Values estimated by a neural network for real and hypothetical materials.

Calculations on Gd₃IrO in Pm3̄m, no. 221 with ML-DFT (r2SCAN) yield a mean sound speed of 2.08 km/s.

Calculations on LaAg₂Co₁₀ in Fmmm, no. 69 with ML-DFT (r2SCAN) yield a mean sound speed of 2.59 km/s.

Calculations on CaTi(VO₄)₂ in C2/m, no. 12 with ML-DFT (r2SCAN) yield a mean sound speed of 3.95 km/s.

Calculations on Rb₂Pb₅I₂F₁₀ in P2₁/c, no. 14 with ML-r2SCAN+rVV10 yield a mean sound speed of 1.47 km/s.

With ML-DFT (r2SCAN), we obtain for YAuBi in F4̄3m, no. 216 a mean sound speed of 1.54 km/s.

Calculations on F₈Y₂Al in C2/m, no. 12 with ML-DFT (r2SCAN) yield a mean sound speed of 3.56 km/s.

Calculations on YSc₂PdCu₂Ga₃ in Amm2, no. 38 with ML-DFT (r2SCAN) yield a mean sound speed of 2.91 km/s.

Calculations on ordered Ba₁.₅Sr₀.₅CaIn₂AgAu₂ in P1̄, no. 2 with ML-DFT (r2SCAN) yield a mean sound speed of 1.56 km/s.

Calculations on LaPd2In in P63/mmc with ML-DFT (r2SCAN) yield a mean sound speed of 2.14 km/s.

Calculations on NaGaSi in F4̄3m, no. 216 with ML-DFT (r2SCAN) yield a mean sound speed of 3.66 km/s.

With ML-DFT (r2SCAN), we obtain for Mn₂PdIr₆ in C2/m, no. 12 a mean sound speed of 3.12 km/s.

Calculations on Sc₄Pd₂CuFe in Imm2, no. 44 with ML-DFT (r2SCAN) yield a mean sound speed of 2.70 km/s.

Calculations on Rb2Ni3O7 in P-1 with ML-r2SCAN+U yield a mean sound speed of 2.69 km/s.

Calculations on HoCo₂Si₂ in I4/mmm, no. 139 with ML-DFT (r2SCAN) yield a mean sound speed of 4.12 km/s.

Calculations on La3O3Hf in R-3 with ML-DFT (r2SCAN) yield a mean sound speed of 2.81 km/s.

With ML-DFT (r2SCAN), we obtain for Ca₂In₂SnSbPt₂ in R3̄m, no. 166 a mean sound speed of 2.10 km/s.